Surrogate-model predictions

monoclinic HfO2, Br in place of one O atom next to the Hf vacancy
functional: ML-HSE06
binding energy of the complex formed via Br_O(+1) + v_Hf(-2) → Br_O–v_Hf(-1): 3.97 eV

Si (space group Fd-3m), vacancy-mediated Cr_Si (V_Si partner) in the +1 charge state, diamond-cubic
functional: ML-r2SCAN
migration energy: 1.53 eV